Estimated by a model fitted to DFT

| Formula | Theory | Remark | Result |
|---|---|---|---|
| Co(0001) on NbSi2(0001) (C40 structure) | ML-estimated r2SCAN+rVV10 | this method has passed no lab check, and failed one on pairs that react | interfacial cleavage energy 4.26 J m⁻² |
| orthorhombic MoO<sub>3</sub>(100) grown on cubic GeTe(100) | ML-estimated r2SCAN+rVV10 | - | work of separation (WoS) 0.36 J m⁻² |
| Fm-3m NdTe(100) on Pnnm In4Se3(010) | ML-estimated r2SCAN+rVV10 | this method failed a lab check: work of separation | work of separation (WoS) 0.4 J m⁻² |
| orthorhombic Nb<sub>5</sub>B<sub>6</sub>(010) grown on cubic CoSi<sub>2</sub>(111) | ML-estimated r2SCAN+rVV10 | - | work of separation (WoS) 4.42 J m⁻² |
| monoclinic TaS<sub>3</sub>(10-1) grown on orthorhombic NiSi(001) | ML-estimated r2SCAN+rVV10 | - | work of separation (WoS) 1.17 J m⁻² |
| Pd(001)/orthorhombic perovskite-structured LaInO<sub>3</sub>(100) | ML-estimated r2SCAN+rVV10 | this method failed a lab check: a work of adhesion's change between two substrates | interfacial cleavage energy 1.73 J m⁻² |
| cubic Ir(100) grown on hexagonal Ru(0001) | ML-estimated r2SCAN+rVV10 | - | work of separation (WoS) 5.82 J m⁻² |
| cubic Mo(100) grown on hexagonal MoP(10-10) | ML-estimated r2SCAN+rVV10 | - | work of separation (WoS) 5.19 J m⁻² |
| rhombohedral Ti<sub>5</sub>Al<sub>2</sub>C<sub>3</sub>(0001) grown on tetragonal ZrO<sub>2</sub>(101) | ML-estimated r2SCAN+rVV10 | this method failed a lab check: work of separation | work of separation (WoS) 2.44 J m⁻² |
| orthorhombic Ta<sub>5</sub>B<sub>6</sub>(010) grown on cubic LiH(100) | ML-estimated r2SCAN+rVV10 | this method failed a lab check: work of separation | work of separation (WoS) 1.42 J m⁻² |
| P4/mmm MnPt(001) on I4/mmm Pt2Si(101) | ML-estimated r2SCAN+rVV10 | - | work of separation (WoS) 3.4 J m⁻² |
| P4/mbm RbAlF4(111) on P42/mnm TiO2(101) | ML-estimated r2SCAN+rVV10 | - | work of separation (WoS) 0.82 J m⁻² |